# Learned estimates of DFT results for materials that may not exist (not calculations)

Q: What does ML-r²SCAN give for the AuPb3–BeTe(001) interface?
A: The specific interface energy γi is 0.36 J/m2.

Task: estimate the ML-r²SCAN result for the Nb5Si3–AlGaAs2(110) interface.
Answer: specific interface energy γi 1.32 J/m2

Q: What does ML-r²SCAN give for the ZrC–3C-SiC(110) interface?
A: The specific interface energy γi is 2.72 J/m2.

Q: What does ML-r²SCAN give for the Eu–Ga2AsSb(110) interface?
A: The specific interface energy γi is -2.85 J/m2.

Q: What does ML-r²SCAN give for the Re–In2AsP(110) interface?
A: The specific interface energy γi is 1.23 J/m2.

Task: estimate the ML-r²SCAN result for the LaIr5–In2AsP(001) interface.
Answer: specific interface energy γi -0.67 J/m2

Task: estimate the ML-r²SCAN result for the HfGa3–H-terminated diamond(001) interface.
Answer: specific interface energy γi 1.41 J/m2

Q: What does ML-r²SCAN give for the PtAl2–O-terminated diamond(111) interface?
A: The specific interface energy γi is -5.94 J/m2.

Q: What does ML-r²SCAN give for the NbGe2–GaP(001) interface?
A: The specific interface energy γi is 1.16 J/m2.

Q: What does ML-r²SCAN give for the GdB2–AlP(001) interface?
A: The specific interface energy γi is 0.39 J/m2.

Q: What does ML-r²SCAN give for the Er3Si5–AlP(110) interface?
A: The specific interface energy γi is 0.16 J/m2.

Q: What does ML-r²SCAN give for V3Pt on 4H-SiC(0001)?
A: The specific interface energy γi is 1.76 J/m2.

Task: estimate the ML-r²SCAN result for the TiAl2–AlGaN2(10-10) interface.
Answer: specific interface energy γi 0.85 J/m2

Q: What does ML-r²SCAN give for the Ni5Ga3–InGaAs2(110) interface?
A: The specific interface energy γi is 0.97 J/m2.

Q: What does ML-r²SCAN give for the Y5Si3–ZnO(0001) interface?
A: The specific interface energy γi is -4.74 J/m2.

Task: estimate the ML-r²SCAN result for the TaNi2Ga–Ge(111) interface.
Answer: specific interface energy γi 0.65 J/m2